Values estimated by a neural network for real and hypothetical materials

| crystal | symmetry | system | functional | remark | formation energy with the Fermi level at midgap [eV] |
|---|---|---|---|---|---|
| ordered BaSe₀.₈Te₀.₂ | #71 | phosphorus substituting for selenium (PSe), in the growth limit that most favours this defect | ML-r2SCAN+rVV10 with HSE06 band edges | further charges may be stable | 0.87 |
| CsNaCdS₂ | #119 | cadmium-on-cesium antisite defect (CdCs), in the growth limit that most favours this defect | ML-r2SCAN with HSE06 band edges | further charges may be stable | 1.10 |